Surrogate-model predictions

At the ML-estimated r2SCAN+rVV10 level, CuZn (110) on Si2N2O (110) (sinoite structure) (remark: this method failed its lab check) shows a work of separation W_sep of 1.66 J m-2.
At the ML-estimated r2SCAN+rVV10 level, PdSi (101) (Pnma) deposited on Nb3S4 (11-20) (P63/m) shows a work of separation W_sep of 1.26 J m-2.
At the ML-estimated r2SCAN+rVV10 level, Fe (110) on C (110) (diamond structure) (remark: this method failed its lab check) shows a work of separation W_sep of 5.06 J m-2.
At the ML-estimated r2SCAN+rVV10 level, WB2 (0001) (P63/mmc) deposited on AgCuS (001) (Cmcm) (remark: this method failed a lab check: work of separation) shows a work of separation W_sep of 3.53 J m-2.